Output of a DFT surrogate for possibly hypothetical materials.

Calculations on amorphous In49Sn26Ga25 oxide with ML-r²SCAN+rVV10 (remark: a learned potential made the glass) yield a Young's modulus of 116 GPa.
Calculations on amorphous Hf47Bi26Ga18Sn9 oxide with ML-r²SCAN+rVV10 (remark: a learned potential made the glass) yield a Young's modulus of 101 GPa.
With ML-r²SCAN+rVV10, we obtain for amorphous Al56P33Zn6La5 oxide (remark: a learned potential made the glass) a Young's modulus of 89 GPa.
With ML-r²SCAN+rVV10, we obtain for amorphous 89.5ZrO2–7.2Sc2O3–3.3Al2O3 (mol%) (remark: a learned potential made the glass) a Young's modulus of 141 GPa.